Estimates, from a fitted model

For each compound: ML-estimated formation enthalpy [eV/atom]; ML-estimated Debye temperature [K]; ML-estimated rigidity modulus [GPa]
TbP5 | -0.65, 370, 37.8
GeRh$_3$ | -0.36, 340, 83
CsReTe4 | -0.34, 110, 7.6
orthorhombic GaBMo (Cmcm, no. 63) | -0.35, 560, 132
nickel rhodite | -1.04, 370, 47.8
cubic AlNi$_2$Ag (Fm$\bar{3}$m, no. 225) | -0.28, 360, 57
Gd$_5$Ru$_2$O$_{12}$ | -2.96, 400, 69
Sr$_2$Si$_2$TiFeClO$_9$ | -2.99, 440, 41.8
H2CrO4 | -1.32, 300, 11.0
GdTe$_{2.76}$Fe$_{0.24}$ | -1.03, 180, 24.4
Eu3Fe5Se12 | -0.94, 190, 17.3
AuCo$_4$Gd$_3$ | -0.31, 230, 37.6
Ho$_2$Be$_2$GeO$_7$ | -3.23, 550, 86
Ce$_{0.73}$Nd$_{0.27}$O$_{1.95}$ | -3.78, 440, 78
perovskite O₃RhTm | -2.52, 420, 84
Cs$_2$Na$_2$YbCl$_7$ | -2.38, 190, 10.5
Rb$_6$LaCr$_4$Cl$_{21}$ | -1.91, 190, 9.5
Ge$_2$Au$_3$ | 0.01, 160, 22.0
LiBi$_2$ | -0.26, 130, 11.8
Gd2N | -1.20, 270, 44.8
ordered CuGa$_{0.5}$Al$_{0.5}$ | -0.18, 370, 55
Ta$_6$O$_{11}$ | -2.80, 480, 105
ZnH6SeO7 | -1.11, 350, 16.0
Co$_5$Ge | -0.09, 390, 66